Calculated results with some random noise added

When Al_int [+3] in ZnO (P63mc) (wurtzite) is calculated with approximate r2SCAN (remark: In r2SCAN a form with the displaced host atom further from the guest, or the host further rearranged, lies up to 0.3 eV below the lowest compact form), the hopping barrier for long-range diffusion (within the (0 0 1) plane) is 1.19 eV.
We ran approximate HSE06 on calcium migration by the interstitial mechanism in BN (P63/mmc) (hexagonal, charge +2) and found that its hopping barrier for long-range diffusion (within the (0 0 1) plane) is 0.67 eV.
We ran approximate r2SCAN on N interstitial in Ta (bcc) and found that its migration barrier (in all three dimensions) is 1.47 eV.
When F_int^-1 in MoS2 (P63/mmc) (bulk 2H) is calculated with approximate HSE06 (remark: r2SCAN's barrier changed by -0.11 eV from the smaller supercell to the larger, so it may not be converged in the cell's size), the rate-limiting migration barrier (within the (0 0 1) plane) is 1.4 eV.